At the ML-r2SCAN+U level, disilver dichromate (Ag2Cr2O7) (Fdd2) shows a m_h* of 5 m0. At the ML-r2SCAN+U level, Mn2SnV3(PO4)6 (P1) (remark: without LO-TO splitting) shows a highest-frequency Γ mode without LO–TO splitting of 1205 cm-1. According to ML-DFT-r2SCAN, intermetallic Pd14GaSn (P4/mmm) has a predicted VBM–CBM gap of 0.0 eV. According to ML-r2SCAN+rVV10, Tl3La2BiSe6 (thallium lanthanum bismuth selenide) (C2/m) has an electron band mass of 0.3 m0. According to ML-r2SCAN+rVV10, NaGeS2(111) (P2/m) has a specific surface energy of 0.4 J/m2. According to ML-DFT-r2SCAN, amorphous SiO2/HfO2 with a mixed-oxide dipole layer (75% Pm, 25% Mo) (remark: a learned potential made the glass; this method failed a lab check; the HfO2 is largely crystalline) has a ΔV_T of -0.42 V. At the ML-DFT-r2SCAN level, Ba4SbBr5 (I41/amd) shows an electronic contribution to the dielectric constant of 3.9. At the ML-r2SCAN+rVV10 with HSE06 band edges level, Pm-3m CsBr(110) on R-3m Sb2Te3(0001) shows a ΔE_v (CsBr relative to Sb2Te3) of -1.6 eV. At the ML-r2SCAN+rVV10 with HSE06 band edges level, zirconium ditelluride/1L-GaS (remark: this method failed a lab check) shows an electron barrier height of 1.4 eV. At the ML-r2SCAN+rVV10 level, the (001) surface of AgZn2BTe4 (P-42m) shows a VBM depth below vacuum of 4.7 eV. According to an ML model of a dielectric-dependent hybrid+SOC, the lead titanate–SrxPb1−xSnO3 (x = 0.5) heterointerface on LaScO3(001) (remark: this method failed a lab check) has a ΔE_c (Sr0.5Pb0.5SnO3 relative to PbTiO3) of 0.4 eV. At the ML-DFT-r2SCAN level, the (11-20) surface of Ta2Si (P-62m) shows a workfunction of 4.2 eV.